ML estimates for materials that may not exist:

ML-DFT (r2SCAN) gives (Ge,Sc)Ox-inserted amorphous SiO2/HfO2 (inserted cations: 50% Ge, 50% Sc) (remark: a learned potential made the glass; this method failed a lab check; the HfO2 is largely crystalline) a threshold voltage shift ΔVth of -0.090 V.
ML-DFT (r2SCAN) gives (V,Dy)Ox-inserted amorphous SiO2/HfO2 (inserted cations: 75% V, 25% Dy) (remark: a learned potential made the glass; this method failed a lab check; the HfO2 is largely crystalline) a threshold voltage shift ΔVth of -0.215 V.
ML-DFT (r2SCAN) predicts that amorphous SiO2/HfO2 with a dipole layer of Po oxide (3.6×10¹⁴ cations/cm²) (remark: a learned potential made the glass; this method failed a lab check; the HfO2 is largely crystalline) has a threshold voltage shift ΔVth of -0.844 V.
ML-DFT (r2SCAN) predicts that (Ca,Th)Ox-inserted amorphous SiO2/HfO2 (inserted cations: 50% Ca, 50% Th) (remark: a learned potential made the glass; this method failed a lab check; the HfO2 is largely crystalline) has a threshold voltage shift ΔVth of -0.644 V.
ML-DFT (r2SCAN) gives (Y,Ge)Ox-inserted amorphous SiO2/HfO2 (inserted cations: 75% Y, 25% Ge) (remark: a learned potential made the glass; this method failed a lab check; the HfO2 is largely crystalline) a threshold voltage shift ΔVth of -0.306 V.
ML-DFT (r2SCAN) gives (La,Al)Ox-inserted amorphous SiO2/HfO2 (inserted cations: 75% La, 25% Al) (remark: a learned potential made the glass; this method failed a lab check; the HfO2 is largely crystalline) a threshold voltage shift ΔVth of -0.507 V.
ML-DFT (r2SCAN) predicts that (Ga,Na)Ox-inserted amorphous SiO2/HfO2 (inserted cations: 75% Ga, 25% Na) (remark: a learned potential made the glass; this method failed a lab check; the HfO2 is largely crystalline) has a threshold voltage shift ΔVth of -0.476 V.
ML-DFT (r2SCAN) predicts that (Ba,La)Ox-inserted amorphous SiO2/HfO2 (inserted cations: 75% Ba, 25% La) (remark: a learned potential made the glass; this method failed a lab check; the HfO2 is largely crystalline) has a threshold voltage shift ΔVth of -1.213 V.